Within ML-HSE06, cubic CuPaO<sub>3</sub>(110) surface in P2<sub>1</sub>3 (from the bulk band edges) is found to have a valence band maximum below the vacuum level of 6.33 eV.
a cubic NiSi<sub>2</sub>(110)/orthorhombic GdGaO<sub>3</sub>(100) junction was studied in ML-r²SCAN+rVV10 (remark: this method failed a lab check), where its work of separation per unit area equals 1.52 J m⁻².